Estimated by a model fitted to DFT

Within ML-predicted r2SCAN meta-GGA, Reᵢ migration in 4H-carborundum [P6₃mc] (q=-1) is found to have a migration barrier of 2.15 eV.
Ruᵢ migration in zinc-blende ZnS [F4̄3m] (q=+4) was studied in ML-HSE06 hybrid DFT, where its migration barrier equals 1.63 eV.
Within ML-estimated r2SCAN meta-GGA, I migration by the interstitial mechanism in HfO2 [Pca21] (polar orthorhombic, charge -1) is found to have a migration barrier of 1.14 eV.